Compound; Space group; Case; Functional; Remark; Result
copper(II) hexafluorotitanate; P-1, #2; -; ML-r2SCAN+U and HSE06; -; ionic dielectric constant 6
Fe2CrC3; Pbam, #55; -; ML-r2SCAN; -; magnetization 0.00 T
HoNiGe2; Cmcm, #63; -; ML-r2SCAN; -; B/G 2.6
ScAl3In4As6P2; I-42d, #122; native arsenic interstitial; ML-HSE06; further charges may be stable; (0/-1) defect level below the bottom of the conduction band 0.8 eV
Ga2AlSb3; I-4m2, #119; -; ML-r2SCAN+rVV10 and r2SCAN; -; infrared intensity sum 704 km/mol
MoPu6O12; R-3, #148; -; ML-r2SCAN; -; Fermi-level spin polarization magnitude 100 %
BeSbTe2; P63, #173; -; ML-GW (G0W0@r2SCAN); -; predicted smallest direct gap 1.4 eV
Nb3CoV6O24; R3, #146; -; ML-r2SCAN+SOC; -; r2SCAN band gap with spin-orbit coupling 1.7 eV
BaPd2Ru3; P6/mmm, #191; -; ML-r2SCAN; -; bandwidth of hyperbolic dispersion 0.00 eV
WAlPbO5; Pnnm, #58; -; ML-r2SCAN+U; -; effective electron mass in the c direction 1.3 m_e
L12 ThRh3(100)/high-temperature hexagonal BaAl2O4(0001) stack; -; -; ML-r2SCAN+rVV10 with HSE06 band edges; this method failed a lab check; p-type barrier height 4.2 eV
La2Rh3GaSi4; P-4m2, #115; -; ML-r2SCAN; -; largest principal plasma frequency 4.8 eV
Li2PdAs4O12; R3, #146; -; ML-r2SCAN shifted to the HSE06 gap; -; refractive index at 589 nm 1.9
Pb(111)/TeO2(101) (paratellurite type); -; -; ML-r2SCAN+rVV10; -; film–substrate separation 2.7 Å
SrRu3Si2; P6/mmm; -; ML-r2SCAN; -; atomisation energy per atom including spin-orbit effects 5.4 eV/atom
YHfCo10; Pmmm, #47; -; ML-r2SCAN; -; average interband ε₂ between 800 and 2500 nm 50